A fitted model's guesses for possibly hypothetical materials:

According to ML-r²SCAN+rVV10, the tetragonal Zr3GeO8(001)/fcc Au(100) interface, coincidence cell 3 (remark: this method failed a lab check) has a W_sep of 0.9 J m⁻².
At the ML-r²SCAN+rVV10 level, C9H7Br2NO2 (Cc, No. 9) shows a hole mass of 7 m_0.
According to ML-HSE06 hybrid DFT, the (111) facet of Fe1 O1 (Cmce, No. 64) (from the bulk band edges) has an ionization energy of 4.5 eV.
According to ML-r²SCAN+rVV10 with HSE06 band edges, half-Heusler TaRuSb(110) contacted by tetragonal Ti5Se4(100) (remark: this method failed a lab check) has an n-type SBH of 0.7 eV.
According to ML-HSE06 on a learned potential's paths, Ca hopping between interstitial positions in Al2 Ca1 O4 (P21, No. 4) (ion charge: 2, path: the easiest) has an E_mig of 1.1 eV.
According to an ML model of a dielectric-dependent hybrid + SOC, AgSbO3/BiAl0.75Sc0.25O3 on KTaO3(001) (remark: this method failed a lab check) has a conduction band offset (second layer relative to the first layer) of 2.1 eV.
At the ML-r²SCAN+rVV10 with HSE06 band edges level, O on the P site in In6 P4 Po1 Ru2 Te3 (P-4m2, No. 115) (in the growth that favours it most) (remark: further charges may be stable) shows a formation energy for EF in the middle of the band gap of 2.5 eV.
According to ML-r²SCAN+rVV10, amorphous Ge81W19 oxide (remark: a learned potential made the glass) has a formation energy of -1.8 eV atom⁻¹.
At the ML-HSE06 + SOC level, Si0.09375Ge0.90625/Si0.1875Ge0.8125 on Ge0.9375Sn0.0625(110) (remark: this method failed a lab check) shows a conduction band offset (second layer relative to the first layer) of 0.0 eV.
According to ML-r²SCAN+rVV10, amorphous Sn15Si10Te75 (remark: a learned potential made the glass) has a density of 5.5 g/cm³.
According to ML-RPBE, the (113) facet of Fe1 Ir5 (P4/mmm, No. 123) has a RPBE-calculated hydrogen adsorption energy ΔE_H* of -0.4 eV.
At the ML-r²SCAN+rVV10 level, Cd(0001) on top of LaInO3(010) (orthorhombic perovskite structure) (remark: this method failed a lab check) shows a W_sep of 1.8 J m⁻².
According to ML-HSE06 hybrid DFT, the (22-1) facet of Cl1 Nd1 Se1 (P21/c, No. 14) (from the bulk band edges) (remark: 4f levels left out) has an ionization energy of 6.2 eV.
According to ML-r2SCAN meta-GGA, O in Rh at 600 K has a free energy of solute segregation to grain boundaries of -1.2 eV.
According to ML-r²SCAN0, Ba24 Mn1 O36 Sr11 (Pmm2, No. 25) has an estimated electronic band gap of 4.1 eV.
At the ML-r2SCAN meta-GGA level, (Bi2O3)0.53(La2O3)0.47 glass (remark: a learned potential made the glass) shows a static dielectric constant ε0 of 23.
At the ML-r2SCAN meta-GGA level, the (110) facet of Cu1 Mg1 Te2 (I-42d, No. 122) shows a work function of 5.4 eV.
According to ML-r2SCAN meta-GGA, the (111) surface of NiPt3 (Pm-3m) has a work function of 5.3 eV.
According to ML-r²SCAN+rVV10, the ScOBr bilayer (remark: this method failed a lab check) has a work of separation W_sep of 0.21 J m⁻².
According to ML-PBEsol+U, O24 Pd1 Pt3 Rh4 U8 (Cm, No. 8) (remark: without LO-TO splitting) has a highest phonon wavenumber at q = 0 (without LO–TO splitting) of 676 cm-1.
According to ML-r2SCAN meta-GGA, Gd1 K3 O6 Sc2 (C2/m, No. 12) has a total (electronic + ionic) dielectric constant of 16.
At the ML-HSE06 hybrid DFT level, C on N's site in YN (Fm-3m) (remark: further charges may be stable) shows an E(0/1−) - E_VBM of 0.7 eV.
At the ML-HSE06 hybrid DFT level, the (001) surface of HgMnTe2 (P-4m2) (from the bulk band edges) shows an ionization energy of 5.6 eV.
According to ML-r2SCAN meta-GGA, the (103) facet of Au1 Zn1 Zr4 (P4/mmm, No. 123) has a work function of 4.0 eV.
At the ML-r2SCAN meta-GGA level, CaFeRh2 (Fm-3m) shows a formation enthalpy of -0.1 eV atom⁻¹.
At the ML-HSE06 hybrid DFT level, Rb2KAs2Cl9 (P321) shows an estimated electronic band gap of 3.1 eV.
According to ML-r2SCAN meta-GGA, Al1 Mn2 Pd5 (Pbam, No. 55) has a rigidity modulus of 64 GPa.
At the ML-r2SCAN meta-GGA level, Bi4 O12 Si3 (C2/c, No. 15) shows an average linear thermal expansion coefficient at 300 K of 6 ppm/K.
At the ML-r²SCAN+rVV10 level, Si0.74Ge0.26O0.332N1.112 glass (remark: a learned potential made the glass) shows a density of 3.4 g/cm³.
According to ML-HSE06 hybrid DFT, Cd1 Cl3 Rb1 (P63/mmc, No. 194) has a high-frequency dielectric constant of 2.9.
According to ML-r2SCAN meta-GGA, ordered Zr5As1.5Sb1.5 (P-62m, No. 189) has an estimated electronic band gap of 0.0 eV.
At the ML-r2SCAN meta-GGA level, Ac1 Pb1 Pt1 (P-62m, No. 189) shows an unscreened plasma frequency of 2.3 eV.